Crystal  Space group  System  Functional  Remark  Result
amorphous Ge33Se49Te18  -  -  ML-r2SCAN  a learned potential made the glass  zero-frequency dielectric constant 11.9
lenaite (AgFeS2)  -  (101) surface plane, from the bulk band edges  ML-HSE06  -  ionisation energy 6.96 eV
Cd2 H2 O6 Te1  #15  H monovacancy, under the most favorable growth conditions for the defect  ML-r2SCAN with HSE06 band edges  further charges may be stable  formation energy for EF in the middle of the band gap 2.09 eV
a-La2O3–ZrO2–Al2O3 (68.8 mol% La2O3, 21.4 mol% ZrO2, 9.8 mol% Al2O3)  -  -  ML-r2SCAN with HSE06's shift  a learned potential made the glass; this method failed a lab check  predicted Tauc optical gap 5.11 eV
Fr3OsF7  Cm  -  ML-r2SCAN  -  hole eff. mass 36 m_0
Au1 Bi1 Os2 Ti3  #139  -  ML-r2SCAN  -  compression modulus 109 GPa
Mo1 Pt1 Zn2  #216  -  ML-r2SCAN  -  modulus of rigidity 47.6 GPa
Ba6Ca6Zn(CO3)13  R3  -  ML-r2SCAN  -  hole eff. mass 15.6 m_0
Mg2 Mn3 O6 Zn1  #14  -  ML-HSE06  -  predicted band gap Eg 2.91 eV
Cs6 Fe11 Li6 O30 Ta4  #11  -  ML-r2SCAN+U+rVV10  -  predicted band gap Eg 1.08 eV
N2 O1 Ti2  #194  N monovacancy  ML-HSE06  further charges may be stable  (+1/0) thermodynamic transition level above the valence band edge 1.55 eV
C2 Y2 Zr1 (0001)  #164  -  ML-r2SCAN  -  surface formation energy 0.86 J/m^2
Au1 Rh7  #225  diffusion of interstitial Rh, path: the easiest  ML-r2SCAN on a learned potential's paths  -  diffusion barrier 0.51 eV
Au4 Ir4 Sc1 (101)  #139  -  ML-r2SCAN  -  vacuum work function 4.89 eV
Ge7 La3 Ni2 (110)  #65  -  ML-r2SCAN  -  vacuum work function 3.53 eV
Mg1 N2 Sr1 Zn1  #143  -  ML-r2SCAN  without LO-TO splitting  highest optical phonon frequency at Γ 572 cm⁻¹